Learned estimates of DFT results for possibly hypothetical materials.

Compound	Symmetry	System	Method	Remark	Transition level above valence band (0/-1) [eV]
Ra3VN3	No. 63	C-on-N substitution	ML-r²SCAN with HSE06 band edges	further charges may be stable	0.65
lithium orthoniobate (Li3NbO4)	No. 15	O vacancy	ML-DD-RSH-CAM	further charges may be stable	5.89
Tb3CuSnS7	No. 173	Cr-on-Sn substitution	ML-HSE06 hybrid DFT	further charges may be stable; 4f levels left out	0.75
Cu2ZnSiSe2O2	No. 5	Cu vacancy	ML-HSE06 hybrid DFT	further charges may be stable	0.14
BaZnTe2O7	No. 40	Ta-on-O substitution	ML-DD-RSH-CAM	further charges may be stable	3.71
lanthanum oxyselenide (La2O2Se)	No. 164	N-on-Se substitution	ML-HSE06 hybrid DFT	further charges may be stable	1.16
Mg2Si2AsP3	No. 5	Li-on-Mg substitution	ML-r²SCAN with HSE06 band edges	further charges may be stable	0.23
Mg2GaPN4	I-4	N on Mg's site	ML-r²SCAN with HSE06 band edges	further charges may be stable	2.51
AlSiSe3	No. 162	O-on-Se substitution	ML-r²SCAN+rVV10 with HSE06 band edges	further charges may be stable	2.25
BaCa2MgSi2O8	P-3	Li on Ca's site	ML-HSE06 hybrid DFT	further charges may be stable	0.76
iridium disulfide (IrS2)	No. 62	F-on-S substitution	ML-r²SCAN with HSE06 band edges	further charges may be stable	0.97
K2NaInAs2	No. 64	Na vacancy	ML-DD-RSH-CAM	further charges may be stable	0.23
CsNbB2O6	No. 31	Ti-on-Nb substitution	ML-r²SCAN with HSE06 band edges	further charges may be stable	1.49
Mg2HgCdSe4	No. 121	Li-on-Hg substitution	ML-r²SCAN+rVV10 with HSE06 band edges	further charges may be stable	0.36
GeCrS4	No. 82	Si-on-Ge substitution	ML-r²SCAN with HSE06 band edges	further charges may be stable	1.84
Ag2GeTeSe2	No. 36	Ag-on-Te antisite	ML-r²SCAN with HSE06 band edges	further charges may be stable	0.51